Estimated by a model fitted to DFT

1. HfRu(110)/K2SnCl6(110) stack: ML-predicted r2SCAN+rVV10 (remark: this method failed a lab check: work of separation) work of separation 1.7 J m-2